Surrogate-model predictions (not simulated directly).

formula & space group & functional & electron Frohlich coupling \\
\hline
orthorhombic TmVO4 (thulium vanadate) & Immm & ML-r2SCAN & 2.9 \\
trigonal HfSb2O6F2 & P-3m1 & ML-r²SCAN+rVV10 and r²SCAN & 2.1 \\
orthorhombic SnClF (tin(II) chloride fluoride) & Pnma & ML-r2SCAN & 5 \\
Mg5Zn2N2O4 & R-3 & ML-r2SCAN & 1.2 \\